Estimated by a model fitted to DFT

hexagonal ZnO(10$\bar{1}$0)/monoclinic HgCdO$_2$(100) interface / estimated r²SCAN+rVV10 / work of separation 0.94 J/m²
cubic RbCaF$_3$(110)/cubic AlSb(110) interface / estimated r²SCAN+rVV10 / work of separation 1.15 J/m²
P-3m1 ThCu2P2(0001) on P63/mmc MoSe2(0001) / estimated r²SCAN+rVV10 / work of separation 0.58 J/m²
Fm-3m Ag(111) on Fm-3m Cs2PbCl6(100) / estimated r²SCAN+rVV10 (remark: this method failed a lab check: work of separation) / work of separation 0.27 J/m²
hexagonal V$_2$AlC(0001)/δ-Ni$_2$Si(101) interface / estimated r²SCAN+rVV10 / work of separation 4.91 J/m²
P-6m2 ZrTe(11-20) on R-3m Ca2AsI(0001) / estimated r²SCAN+rVV10 (remark: this method failed a lab check: work of separation) / work of separation 0.46 J/m²
P63/mmc Tb(10-10) on R-3m B13C2(01-15) / estimated r²SCAN+rVV10 / work of separation 4.61 J/m²
hexagonal Ta$_2$GaC(0001)/orthorhombic Mo$_2$C(010) interface / estimated r²SCAN+rVV10 / work of separation 5.28 J/m²
hexagonal MoTe$_2$(0001)/rhombohedral TlBiTe$_2$(0001) interface / estimated r²SCAN+rVV10 / work of separation 0.27 J/m²
hexagonal Nb$_3$Se$_4$(10$\bar{1}$0)/tetragonal AgAlS$_2$(101) interface / estimated r²SCAN+rVV10 (remark: this method failed a lab check: work of separation) / work of separation 0.92 J/m²
Fm-3m LiBr(100) on P63/m Si3N4(10-10) / estimated r²SCAN+rVV10 / work of separation 1.2 J/m²
I4/m Zr5Te4(100) on P63/mmc TiSe(10-10) / estimated r²SCAN+rVV10 / work of separation 0.36 J/m²
interface between K(110) and BaWO$_4$(001) / estimated r²SCAN+rVV10 (remark: this method failed a lab check: a work of adhesion's change between two substrates) / work of separation 0.46 J/m²
Cmcm Pd3Te2(010) on Ibam V6Si5(011) / estimated r²SCAN+rVV10 / work of separation 3 J/m²
hexagonal Tb(10$\bar{1}$0)/cubic SrS(100) interface / estimated r²SCAN+rVV10 (remark: this method failed a lab check: work of separation) / work of separation 0.69 J/m²
tetragonal PtS(100)/hexagonal SrIn$_2$P$_2$(0001) interface / estimated r²SCAN+rVV10 / work of separation 2.18 J/m²
corundum-type Mg$_4$Nb$_2$O$_9$(0001)/orthorhombic Bi$_2$TeO$_6$(110) interface / estimated r²SCAN+rVV10 / work of separation 1.47 J/m²
cubic ScS(100)/cubic VN(100) interface / estimated r²SCAN+rVV10 / work of separation 1.25 J/m²
P-6m2 MoP(10-10) on P42/mnm MoO2(100) / estimated r²SCAN+rVV10 / work of separation 1.04 J/m²
hexagonal Pt$_2$Si$_3$(10$\bar{1}$0)/pyrite-type PdAs$_2$(100) interface / estimated r²SCAN+rVV10 / work of separation 1.61 J/m²
interface between Zr(0001) and MoN(10$\bar{1}$0) / estimated r²SCAN+rVV10 (remark: this method has passed no lab check, and failed one on pairs that react) / work of separation 4.18 J/m²
hexagonal SrIn$_2$P$_2$(0001)/cubic GeTe(111) interface / estimated r²SCAN+rVV10 / work of separation 1.05 J/m²
interface between Pb(111) and CeO$_2$(111) / estimated r²SCAN+rVV10 (remark: this method failed a lab check: a work of adhesion's change between two substrates) / work of separation 0.69 J/m²
interface between TiN(001) and SnO2-terminated BaSnO$_3$(001) / estimated r²SCAN+rVV10 (remark: this method failed a lab check: a work of adhesion's change between two substrates) / work of separation 2.12 J/m²